Surrogate-model predictions

Formula  System  Theory  Result
wurtzite GaN  nearest-neighbor pair of substitutional Hf on the Ga sublattice and substitutional As on the N sublattice  ML-HSE06  energy released by the reaction As_N(0) + Hf_Ga(+1) → As_N–Hf_Ga(+1) -0.17 eV
4H-SiC  F on C's site next to O on C's site  surrogate HSE06  binding energy (positive if they attract) (between neutral defects) 1.57 eV